Estimated by a model fitted to DFT

Compound & Symmetry & System & Theory & Remark & Result \\
\hline
zircon-type hafnium(IV) silicate & - & antisite hafnium on the silicon sublattice paired with a gallium-for-hafnium substitution & surrogate HSE06 & shallow levels aren't counted & ε(−1/−3) − Ev 6.29 eV \\
beta-trisilicon tetranitride & - & tin-for-silicon substitution paired with a carbon-for-silicon substitution & ML-HSE06 & shallow levels aren't counted & ε(−2/−4) − Ev 4.82 eV \\
zincblende aluminium arsenide & - & scandium-for-aluminum substitution paired with a phosphorus-for-aluminum substitution & ML-HSE06 & shallow levels aren't counted & ε(+2/+1) − Ev 1.11 eV \\
monoclinic hafnium dioxide & P2₁/c & cadmium-for-hafnium substitution paired with a boron-for-hafnium substitution & ML-estimated HSE06 & shallow levels aren't counted & ε(0/−1) − Ev 1.03 eV \\
m-zirconium oxide & - & native oxygen interstitial paired with a scandium-for-zirconium substitution & estimated HSE06 & shallow levels aren't counted & ε(−1/−3) − Ev 2.68 eV \\
wurtzite GaN & P63mc & C on N's site next to Y on Ga's site & ML-predicted HSE06 & shallow levels aren't counted & ε(+3/0) − Ev 0.31 eV \\
zincblende boron nitride & - & copper interstitial paired with a boron vacancy & ML-predicted HSE06 & shallow levels aren't counted & ε(−1/−2) − Ev 3.24 eV \\
zircon (ZrSiO₄) & - & nickel interstitial paired with a silicon vacancy & estimated HSE06 & shallow levels aren't counted & ε(−1/−2) − Ev 2.84 eV \\
diamond cubic Si & Fd-3m & Ga on Si's site next to W on Si's site & surrogate HSE06 & shallow levels aren't counted & ε(+1/0) − Ev 1.05 eV \\
wurtzite aluminium nitride & - & native nitrogen interstitial paired with an indium-for-aluminum substitution & ML-HSE06 & shallow levels aren't counted & ε(0/−1) − Ev 2.67 eV \\
zinc-blende GaAs & F-43m & La on Ga's site next to interstitial Cr & ML-HSE06 & shallow levels aren't counted & ε(+1/0) − Ev 0.99 eV \\
alpha-quartz SiO2 & P3221 & Ge on Si's site next to interstitial Li & ML-predicted HSE06 & shallow levels aren't counted & ε(+1/−1) − Ev 5.45 eV \\
periclase (magnesium monoxide) & - & zirconium-for-magnesium substitution paired with a phosphorus-for-magnesium substitution & ML-estimated HSE06 & shallow levels aren't counted & ε(+1/0) − Ev 4.97 eV \\
corundum (aluminium oxide) & - & potassium-for-aluminum substitution paired with a germanium-for-aluminum substitution & estimated HSE06 & shallow levels aren't counted & ε(+2/+1) − Ev 0.44 eV \\
2H-tungsten(IV) selenide & - & germanium-for-tungsten substitution paired with a boron-for-tungsten substitution & estimated HSE06 & shallow levels aren't counted & ε(−1/−2) − Ev 0.64 eV \\
InGaZnO4 & P2/m & Ge on Zn's site next to interstitial O, an ordered alloy & estimated HSE06 & shallow levels aren't counted & ε(+2/0) − Ev 1.84 eV \\